Crystal	Symmetry	Case	Theory	Result
TiZrScB6(10-10) slab	P6mm, no. 183	-	ML-r2SCAN	vacuum work function 3.68 eV
Ru2CaO5	P2_1/c, no. 14	O vacancy diffusion, path: the easiest	ML-r2SCAN on a learned potential's paths	migration energy barrier 1.32 eV